Calculated results with some random noise added

{"compound": "baddeleyite-type hafnium oxide", "system": "carbon-vacancy pair (C_O–v_O)", "method": "approximate HSE", "complex binding energy (C_O^•• + v_O^•• → (C_O-v_O)^••••, energy cost of separating the pair) [eV]": 0.47}